Machine-learning estimates, not calculations

## LaSb(100)/Na4OI2(001) interface
ML-predicted r2SCAN+rVV10 results
remark: this method failed a lab check: work of separation
ideal work of separation: 0.54 J/m2

## VB(101) (CrB type) with a Ni(001) overlayer
ML-predicted r2SCAN+rVV10 results
remark: this method has passed no lab check, and failed one on pairs that react
ideal work of separation: 4.71 J/m2

## BaNbO3(100)/TiAl(101) interface
ML-predicted r2SCAN+rVV10 results
ideal work of separation: 2.24 J/m2

## Mg(0001)/CaHBr(001) interface
ML-predicted r2SCAN+rVV10 results
remark: this method failed a lab check: work of separation
ideal work of separation: 0.12 J/m2

## Fm-3m Ag(110) on F-43m GaP(110)
ML-predicted r2SCAN+rVV10 results
remark: this method failed a lab check: work of separation
ideal work of separation: 1.23 J/m2

## Ti9Se2(010)/SrO2(001) interface
ML-predicted r2SCAN+rVV10 results
remark: this method failed a lab check: work of separation
ideal work of separation: 4.83 J/m2

## Pt(100)/Cu2SnTe3(010) interface
ML-predicted r2SCAN+rVV10 results
ideal work of separation: 2.51 J/m2

## Hf5Te4(110)/monoclinic ZrO2(110) interface
ML-predicted r2SCAN+rVV10 results
remark: this method failed a lab check: work of separation
ideal work of separation: 1.19 J/m2

## I4/mcm V5Si3(100) on Im-3m Ta(110)
ML-predicted r2SCAN+rVV10 results
ideal work of separation: 4.58 J/m2

## ZrO2(100) (polar orthorhombic hafnia structure) with an Ir(111) overlayer
ML-predicted r2SCAN+rVV10 results
remark: this method failed a lab check: a work of adhesion's change between two substrates
ideal work of separation: 1.42 J/m2

## Mo3Si(100)/BaI2(100) interface
ML-predicted r2SCAN+rVV10 results
remark: this method failed a lab check: work of separation
ideal work of separation: 0.77 J/m2

## Ho(0001)/NbB(010) interface
ML-predicted r2SCAN+rVV10 results
ideal work of separation: 3.72 J/m2

## LaLuO3(111)/RbTbSe2(10-14) interface
ML-predicted r2SCAN+rVV10 results
ideal work of separation: 0.98 J/m2

## FeNi(001)/CoB(001) interface
ML-predicted r2SCAN+rVV10 results
ideal work of separation: 4.67 J/m2

## α-W(111)/BaI2(001) interface
ML-predicted r2SCAN+rVV10 results
remark: this method failed a lab check: work of separation
ideal work of separation: 0.83 J/m2

## Pm-3m RuAl(110) on Pm-3m ScF3(110)
ML-predicted r2SCAN+rVV10 results
remark: this method failed a lab check: work of separation
ideal work of separation: 0.57 J/m2

## P6/mmm SrPd5(11-21) on P-3m1 Ta2C(0001)
ML-predicted r2SCAN+rVV10 results
ideal work of separation: 4.36 J/m2

## LaCu2(10-11)/Ir2Si(100) interface
ML-predicted r2SCAN+rVV10 results
ideal work of separation: 3.48 J/m2

## HoAs(100)/TiAlN2(110) [rock salt (100)] interface
ML-predicted r2SCAN+rVV10 results
ideal work of separation: 1.46 J/m2

## Fm-3m Ag(110) on Pm-3m ScRh3(110)
ML-predicted r2SCAN+rVV10 results
ideal work of separation: 3.54 J/m2

## Cmcm ScGe(111) on Fm-3m ZrN(100)
ML-predicted r2SCAN+rVV10 results
ideal work of separation: 1.86 J/m2

## PrMg(110)/La2Hf2O7(110) interface
ML-predicted r2SCAN+rVV10 results
remark: this method failed a lab check: work of separation
ideal work of separation: 0.89 J/m2

## MgI2(0001)/Sr2SnS4(100) interface
ML-predicted r2SCAN+rVV10 results
ideal work of separation: 0.2 J/m2

## YVO4(100) (zircon type) with a Pb(111) overlayer
ML-predicted r2SCAN+rVV10 results
remark: this method failed a lab check: a work of adhesion's change between two substrates
ideal work of separation: 0.44 J/m2

## TiRu(110)/Ag2BaS2(0001) interface
ML-predicted r2SCAN+rVV10 results
remark: this method failed a lab check: work of separation
ideal work of separation: 1.65 J/m2

## ZrB2(0001)/YGe(001) interface
ML-predicted r2SCAN+rVV10 results
ideal work of separation: 3.04 J/m2

## YGe3(001)/CaAgP(10-10) interface
ML-predicted r2SCAN+rVV10 results
remark: this method failed a lab check: work of separation
ideal work of separation: 1.84 J/m2

## HfN(100)/TiSi(210) interface
ML-predicted r2SCAN+rVV10 results
ideal work of separation: 2.13 J/m2

## P4/nmm SnO(001) on Fd-3m CoCr2O4(100)
ML-predicted r2SCAN+rVV10 results
ideal work of separation: 0.94 J/m2

## LaMg(110)/trigonal Si3N4(10-10) interface
ML-predicted r2SCAN+rVV10 results
remark: this method failed a lab check: work of separation
ideal work of separation: 2.97 J/m2

## Pd(111) on MoSi2(110) (molybdenum disilicide structure)
ML-predicted r2SCAN+rVV10 results
remark: this method has passed no lab check, and failed one on pairs that react
ideal work of separation: 4.16 J/m2

## SrO(100)/Mg2V2O7(001) interface
ML-predicted r2SCAN+rVV10 results
ideal work of separation: 0.85 J/m2